Estimates, from a fitted model

It is known that EuCa2Bi2 has an ML-estimated lattice component of the thermal conductivity of 2.09 W/m·K. It is known that Ti0.54Ta0.22V0.2208Co0.0192C has an ML-estimated modulus of elasticity of 420 GPa.